{"formula": "CaBAsO5(11-21)", "sg": "P31", "xc": "ML-DFT (r2SCAN)", "adsorption energy of Cl by r2SCAN [eV]": 0.14}
{"formula": "KNaZrS3(11-1)", "sg": "C2/c", "xc": "ML-DFT (r2SCAN)", "adsorption energy of H by r2SCAN [eV]": 0.95}
{"formula": "BaZn2Ag15SnAu(103)", "sg": "I41/amd", "xc": "ML-DFT (r2SCAN)", "adsorption energy of C by r2SCAN [eV]": 3.88}
{"formula": "HoZnAlO4(11-20)", "sg": "R3m", "xc": "ML-RPBE", "adsorption energy of OH by RPBE [eV]": 1.12}
{"formula": "Y4AgGa3(001)", "sg": "P21/m", "xc": "ML-RPBE", "adsorption energy of CO by RPBE [eV]": -1.42}
{"formula": "Y6HfNiSn4PdAu9(111)", "sg": "F-43m", "xc": "ML-RPBE", "adsorption energy of Cl by RPBE [eV]": -2.13}
{"formula": "CSi", "sg": "F-43m", "case": "(110) surface", "xc": "an ML model of the study of adsorption in HSE06+D4 (starting from r2SCAN's structures)", "adsorption energy of H by HSE06+D4 [eV]": -1.15}
{"formula": "MoTcP(210)", "sg": "Pnma", "xc": "ML-DFT (r2SCAN)", "adsorption energy of H by r2SCAN [eV]": -0.89}
{"formula": "SnSb2", "sg": "P-3m1", "case": "(0001) surface", "xc": "ML-RPBE", "adsorption energy of Cl by RPBE [eV]": 0.00}
{"formula": "VTa(111)", "sg": "Cmmm", "xc": "ML-RPBE", "adsorption energy of H by RPBE [eV]": -0.90}
{"formula": "Ba7Al2In10P4W3(112)", "sg": "P-4m2", "xc": "ML-RPBE", "adsorption energy of H by RPBE [eV]": -0.53}
{"formula": "La8Ru3Si12(10-12)", "sg": "P-6m2", "xc": "ML-RPBE", "adsorption energy of O by RPBE [eV]": -2.07}